ML-r2SCAN with hybrid band edges gives a-La$_{0.9}$Sr$_{0.1}$O$_{1.45}$ deposited on 4H-SiC (remark: a learned potential made the glass; this method failed a lab check) a conduction-band offset (La$_{0.9}$Sr$_{0.1}$O$_{1.45}$ minus 4H-SiC) of -0.1 eV.

ML-r2SCAN+rVV10 predicts that As$_4$Be$_2$GeSn (space group Pc, no. 7) has a G-modulus of 52 GPa.

ML-r2SCAN+rVV10 gives amorphous Al-Ti-Hf-O (cation ratio Al:Ti:Hf = 48:33:19) (remark: a learned potential made the glass) a mass density of 4.9 g cm⁻³.

ML-r2SCAN and r2SCAN+rVV10 gives CaF$_{24}$O$_6$Sr$_2$V$_6$ (space group C2/c, no. 15) an ε(0) of 7.

ML-r2SCAN predicts that Al$_2$Au$_2$Mn (space group P4/nmm, no. 129) has an intrinsic resistivity at 300 K of 20 micro-ohm cm.

ML-r2SCAN with hybrid band edges predicts that a-P$_{0.6}$Ca$_{0.4}$O$_{1.11}$N$_{0.12}$ deposited on GaN (remark: a learned potential made the glass; this method failed a lab check) has a conduction-band offset (P$_{0.6}$Ca$_{0.4}$O$_{1.11}$N$_{0.12}$ minus GaN) of 3.5 eV.

ML-r2SCAN gives amorphous SiO2/HfO2 with an oxide layer of 75% Pm and 25% Zr (remark: a learned potential made the glass; this method failed a lab check; the HfO2 is largely crystalline) a threshold-voltage change (ΔV$_{TH}$) of -0.44 V.

an ML model of a dielectric-dependent hybrid+SOC gives β-(In$_{0.125}$Ga$_{0.875}$)$_2$O$_3$/β-(Al$_{0.375}$Ga$_{0.625}$)$_2$O$_3$ on a (−201) β-Al$_{0.75}$In$_{0.25}$GaO$_3$ substrate (remark: this method failed a lab check) a valence-band offset (β-In$_{0.25}$Ga$_{1.75}$O$_3$ minus β-Al$_{0.75}$Ga$_{1.25}$O$_3$) of 0.2 eV.

ML-PBEsol predicts that Ag$_{12}$Au$_3$In (space group P4/mmm, no. 123) has a K$_0$ of 121 GPa.

ML-r2SCAN gives a (11-1)-oriented BeO$_7$S$_2$ surface (space group P2$_1$/c, no. 14) a surface energy σ of 0.3 J m-2.

ML-HSE06 gives Cl$_2$O$_6$Sr (space group Fdd2, no. 43) an electronic dielectric constant of 2.5.

ML-r2SCAN with HSE06's shift predicts that amorphous germanium-antimony-tellurium-selenium (50 at.% Ge, 13 at.% Sb, 18 at.% Te and 19 at.% Se) (remark: a learned potential made the glass; this method failed a lab check) has an estimated optical band gap E$_g$ from the Tauc plot of 0.4 eV.

ML-r2SCAN with HSE06 band edges gives Zr on Sc's site in SrSc2O4 (space group Pnma) (in the growth that favours it most) (remark: further charges may be stable) an E$_{form}$ (E$_F$ at midgap) of -1.5 eV.

ML-HSE06 predicts that CoGeO$_6$Y$_2$ (space group P2$_1$/c, no. 14) has an estimated electronic band gap of 4.4 eV.

ML-r2SCAN gives amorphous Zr66Ca20Ti14 oxide (remark: a learned potential made the glass) a static dielectric constant ε$_0$ of 22.

ML-HSE06 predicts that the (001) surface of Zn2OS (space group C2/m) (from the bulk band edges) has an ionization potential of 6.5 eV.

ML-r2SCAN predicts that Si2Mn2In (space group C2/c) has a formation enthalpy of -0.1 eV per atom.

ML-r2SCAN predicts that Bi$_7$Sb$_3$W$_7$Zr$_{12}$ (space group Pmc2$_1$, no. 26) has a plasma energy of 2.0 eV.

an ML model of a dielectric-dependent hybrid+SOC predicts that β-(In$_{0.25}$Ga$_{0.75}$)$_2$O$_3$/β-Al$_{1.25}$In$_{0.5}$Ga$_{0.25}$O$_3$ on a (010) β-Al$_{0.5}$Ga$_{1.5}$O$_3$ substrate (remark: this method failed a lab check) has a conduction-band offset (β-Al$_{1.25}$In$_{0.5}$Ga$_{0.25}$O$_3$ minus β-In$_{0.5}$Ga$_{1.5}$O$_3$) of 0.9 eV.

ML-r2SCAN+rVV10 predicts that P63/mmc TlInS2(0001) on P213 RuSi(110) (remark: this method failed a lab check) has an ideal work of separation of 0.8 J m-2.

ML-r2SCAN+U gives Ca$_2$Co$_3$Nb$_5$O$_{48}$P$_{12}$ (space group P1, no. 1) a m$_h$* of 20 m_0.

ML-r2SCAN+rVV10 gives Ga4GeSb2Te (space group I-4) a m$_e$* of 0.06 m_0.

ML-r2SCAN predicts that the Ge–Hf antisite pair in GeHfO$_4$ (space group Cmmm, no. 65) (charge: 0) has an energy cost of swapping two nearby atoms of 0.3 eV.

ML-r2SCAN predicts that lanthanum in ruthenium at 600 K has a segregation free energy at grain boundaries (ΔF$_{seg}$) of -1.6 eV.

ML-HSE06 gives a selenium vacancy in Ag$_2$Ga$_2$SeTe$_3$ (space group C2, no. 5) (remark: further charges may be stable) an acceptor level (0/-) above E$_v$ of 0.8 eV.

ML-r2SCAN and HSE06 gives CsCu$_2$F$_{12}$FrRh$_2$ (space group Imma, no. 74) an electronic dielectric constant of 2.7.

ML-r2SCAN+U+rVV10 predicts that a (01-1)-oriented Cu$_4$O$_9$Tl$_3$V$_2$ surface (space group P-1, no. 2) has a surface energy σ of 0.4 J m-2.

ML-r2SCAN+rVV10 with HSE06 band edges gives B3 AlSb(110)/bixbyite Lu$_2$O$_3$(110) a valence-band offset (AlSb minus Lu$_2$O$_3$) of 2.9 eV.

ML-r2SCAN predicts that the interface between IrSn and AlP(001) has a specific interface energy γ$_i$ of 0.8 J m-2.

ML-r2SCAN+rVV10 gives O$_{11}$Ta$_4$Tl$_2$ (space group C2, no. 5) an estimated electronic band gap of 2.5 eV.

ML-r2SCAN+rVV10 predicts that the (10-2) surface of Gd(SH)S (space group P21/m) has a surface energy σ of 0.5 J m-2.

ML-r2SCAN predicts that amorphous (Hf$_{0.46}$Zr$_{0.4}$Si$_{0.14}$)O$_2$ (remark: a learned potential made the glass) has a static dielectric constant ε$_0$ of 18.